Formula & Space group & Case & Theory & Remark & Result \\
\hline
orthorhombic HgP$_2$ & Pna2$_1$, no. 33 & $\mathrm{Vac_{P}}$ defect, under the most favorable growth conditions for the defect & ML-r2SCAN with HSE06 band edges & further charges may be stable & formation energy for E$_F$ in the middle of the band gap 1.6 eV \\
NaBeAs & P63/mmc & interstitial Be & ML-DD-RSH-CAM & further charges may be stable & (+/0) donor level above the valence band 1.3 eV \\
amorphous Hf$_{0.61}$B$_{0.26}$Al$_{0.13}$O$_x$ & - & - & ML-r2SCAN with HSE06's shift & a learned potential made the glass; this method failed a lab check & predicted Tauc gap energy E$_T$ 5.7 eV \\
Sr2FeRh4Sn3 & P-4m2 & - & ML-r2SCAN & - & intraband plasma frequency 2.6 eV \\
Bi(0001) on HfSi(111) (FeB structure) & - & - & ML-r2SCAN+rVV10 & this method failed a lab check & ideal work of separation (W$_{sep}$) 0.9 J m⁻² \\
KSb$_{0.5}$Nb$_{0.5}$O$_3$/SrTiO$_3$ interface on LaGaO$_3$(001) & - & - & an ML model of a dielectric-dependent hybrid+SOC & this method failed a lab check & valence-band offset (first layer minus the second layer) -0.7 eV \\
triclinic Mo$_{13}$Hf$_{15}$N$_{29}$ & P1, no. 1 & - & ML-r2SCAN+rVV10 & - & predicted E$_{gap}$ 0.0 eV \\
orthorhombic Pt$_4$Ge$_5$ & Pmn2$_1$, no. 31 & - & ML-HSE06 & - & predicted E$_{gap}$ 0.0 eV \\
monoclinic Sc$_8$W$_4$N$_3$(111) slab & C2/m, no. 12 & - & ML-r2SCAN & - & surface energy γ 1.7 J m⁻² \\
In0.5625Ga0.4375As/In0.375Al0.5Ga0.125As on InP(001) & - & - & ML-HSE06+SOC & this method failed a lab check & valence-band offset (first layer minus the second layer) 0.2 eV \\
triclinic YPuN$_4$(NH)$_2$ & P$\bar{1}$, no. 2 & - & ML-r2SCAN & - & effective mass (holes) 2.6 mₑ \\
amorphous tungsten-silicon (30 at.% W and 70 at.% Si) & - & - & ML-r2SCAN with HSE06's shift & a learned potential made the glass; this method failed a lab check & predicted Tauc gap energy E$_T$ 2.3 eV \\
tetragonal Sr$_2$ZnSbN(100) slab & P4/mmm, no. 123 & - & ML-r2SCAN & - & work function 2.5 eV \\
amorphous Si38Al37Mg14Cr11 oxide & - & - & ML-r2SCAN+rVV10 & a learned potential made the glass & density 2.9 g/cm3 \\
orthorhombic Sr$_2$TiGe$_3$O$_{12}$ & Pnma, no. 62 & - & ML-r2SCAN & without LO-TO splitting & highest phonon wavenumber at q = 0 (without LO–TO splitting) 1003 1/cm \\
P6222 TaGe2(0001) on P-31m BaSb2O6(11-20) & - & - & ML-r2SCAN+rVV10 with HSE06 band edges & this method failed a lab check & φ$_{Bn}$ 1.0 eV \\
NiSi$_2$ (110)/monolayer ZrS$_3$ junction & - & - & ML-r2SCAN+rVV10 & - & rigid work of separation 0.4 J m⁻² \\
Re (0001)/PbO (001) stack & - & - & ML-r2SCAN+rVV10 & this method failed a lab check & ideal work of separation (W$_{sep}$) 0.9 J m⁻² \\
tetragonal HfV$_2$Co(103) slab & P4mm, no. 99 & - & ML-r2SCAN & - & work function 4.1 eV \\
monoclinic C$_4$H$_6$K$_2$MoO$_{11}$ & P2$_1$, no. 4 & absolute temperature 300 K & ML-r2SCAN+U & - & isotope-pure lattice thermal conductivity (LTC) 0.7 W/(m K) \\
Ba3Lu2O5Se & P-1 & - & ML-PBEsol & - & ΔE$_f$ -3.0 eV/atom \\
tetragonal TlAlF$_4$ (001) with a cubic TiN (100) overlayer & - & - & ML-r2SCAN+rVV10 with HSE06 band edges & this method failed a lab check & φ$_{Bn}$ 0.9 eV \\
Pt14Te25 & Cm & (010) surface & ML-RPBE & - & E$_{ads}$(H) from RPBE 0.0 eV \\
NaNbO$_3$/Ag$_{0.5}$K$_{0.5}$NbO$_3$ interface on K$_{0.5}$Ag$_{0.5}$NbO$_3$(001) & - & - & an ML model of a dielectric-dependent hybrid+SOC & this method failed a lab check & valence-band offset (first layer minus the second layer) -0.3 eV \\
monoclinic Sc$_2$Mn$_4$Al$_3$C$_3$ & C2/c, no. 15 & - & ML-r2SCAN & - & bulk modulus 124 GPa \\
hexagonal WC (10$\bar{1}$0) with a TaN (10$\bar{1}$1) (P$\bar{6}$m2) overlayer & - & - & ML-r2SCAN+rVV10 & this method failed a lab check & separation work 5.5 J m⁻² \\
monoclinic KPdGa$_2$ & P2$_1$/c, no. 14 & - & ML-r2SCAN+rVV10 & - & bulk modulus 38 GPa \\
tetragonal KBaScWO$_6$(001) slab & P4/nmm, no. 129 & from the bulk band edges & ML-r2SCAN & - & ionization potential (IP) 4.2 eV \\
rhombohedral Sc$_7$AlN$_8$ & R$\bar{3}$m, no. 166 & - & ML-r2SCAN & - & shear modulus 166 GPa \\
Cd (0001)/Y$_2$Si$_2$O$_7$ (110) stack & - & - & ML-r2SCAN+rVV10 & this method failed a lab check & ideal work of separation (W$_{sep}$) 0.6 J m⁻² \\
tetragonal Ti$_2$IrGe$_2$ & P4/mbm, no. 127 & - & ML-r2SCAN & - & shear modulus 92 GPa \\
orthorhombic La$_5$YAg$_6$ & Cmmm, no. 65 & - & ML-r2SCAN & - & intraband plasma frequency 4.0 eV \\